Machine-learning estimates, not calculations

Co(0001) on Nb-ended Nb2AlC(0001) (211 MAX structure); ML-estimated r2SCAN+rVV10 (remark: this method has passed no lab check, and failed one on pairs that react); work of separation W_sep 5.21 J/m2